Estimates, from a fitted model

For each compound: ML-estimated volume per atom [Å³ per atom]; ML-estimated Debye temperature θ_D [K]; ML-estimated enthalpy of formation [eV/atom]
F7 N10 Te1, 14.60 185 -0.45
Mn3 O11 Se1 W2 (P1̄, No. 2), 12.99 339 -1.96
NdNb7S12, 18.96 371 -1.39
La3 O1 Si1, 24.4 251 -1.63
RbH5S2Br2O6, 15.53 199 -1.10
NaH₂CSBr₃O₄, 18.38 187 -1.01
MoAsH3O7, 11.71 321 -1.43
As1 F10 Nb1, 15.36 208 -2.65
Cl2 Na2 O3 Se1, 18.94 238 -1.38
Ru1 Sn1 Ti1, 18.04 321 -0.50
Ba2Na3NO6 (P-62m), 14.93 315 -1.94
Ce1 S3 Sc1 (Pnma, No. 62), 21.8 333 -2.33
Fe₂Ge₆H₁₆C₄N₄O₁₅, 10.37 379 -1.03
H3 Tm1, 9.09 426 -0.63
I1 Li1 O6 Tl4, 18.50 154 -0.91
Rb2CuC2O6, 15.36 260 -1.67
W₀.₈As₀.₂Te₂, 26.2 157 -0.13
Mn1 Na2 O7 Ti1 Zn2, 11.54 462 -2.24
Ag1 F4 Li1, 12.04 285 -1.81
H6 Ho2 O12 Ti3, 9.74 474 -2.57
KTl₀.₅Au₀.₅Se₅ (Ibam, No. 72), 28.8 152 -0.38
C5H8O2TeBr4, 15.46 170 -0.29
F1 H3 N2 O2 Sr4, 14.97 326 -1.88
NdO₀.₇₄Cl₀.₂₆BiTe₂, 28.1 173 -1.43
Al1 Co1 S7 Tb3, 20.3 299 -1.83
Br5 Cr1 H2 K2 O1, 24.4 161 -1.41
ErFe10Mo2, 13.14 402 -0.02
AlSnAgO2F4, 12.86 356 -2.55
YCu2Ti2, 17.60 300 -0.14
H3 Ir1, 7.45 300 0.11
Bi1 H8 K3 O7, 11.98 288 -1.27
Ho1 Ni1 Si5, 16.23 496 -0.44